Estimates, from a fitted model

Columns: ML-estimated formation enthalpy [eV atom⁻¹]; ML-estimated Debye temperature [K]; ML-estimated thermal conductivity [W/(m K)]
Sr$_{3}$N$_{2}$ (strontium nitride) (Ia-3) is -0.69 290 2.47
Tm$_{2}$Pt$_{2}$O$_{7}$ is -2.25 390 5.6
ReI$_{4}$ is -0.12 110 1.00
Eu$_{0.5}$Ba$_{0.5}$O is -3.06 300 1.86
LiTcO$_{4}$ (lithium pertechnetate) is -1.70 300 2.77
Pnma SrCe$_{0.96}$Y$_{0.04}$O$_{2.975}$ is -3.53 410 3.28
Na$_{9}$Al$_{3}$InP$_{7}$ is -0.63 330 1.75
V$_{5}$S$_{2}$ is -0.69 510 4.97
I4/mmm TaRh8 is -0.26 430 65
Li$_{2}$Ni is -0.02 350 72
MnFe is -0.03 450 28.2
Na$_{2}$PdF$_{6}$ is -2.23 300 2.05
CuAsS5H3 is -0.18 260 1.83
La$_{2}$Fe$_{17}$ is 0.00 350 10.8
Te$_{2}$I$_{2}$O$_{9}$ is -0.82 250 2.41
P-3m1 Ni$_{5}$Ge$_{4}$ is -0.31 380 18.1
TlGa$_{3}$ is -0.02 150 32.8
Cu$_{1.78}$Se$_{0.99}$Ge$_{0.01}$ is -0.19 200 1.90
FOV$_{3}$ is -1.71 440 6.5
KH$_{2}$YbS$_{2}$O$_{9}$ is -2.06 340 2.61
MgV$_{3}$Ga$_{3}$O$_{13}$ is -2.40 500 2.97
SrGaNi$_{4}$ is -0.28 320 18.8
ScBr is -1.45 250 2.31
P6$_{3}$/m Nd(HS)$_{3}$ is -1.04 280 1.50